Machine-learning estimates for materials that may not exist

| crystal | method | remark | Young's modulus [GPa] |
|---|---|---|---|
| amorphous 72.6SiO₂-24.8B₂O₃-2.5Bi₂O₃ (mol%) | ML-r2SCAN+rVV10 | a learned potential made the glass | 42.9 |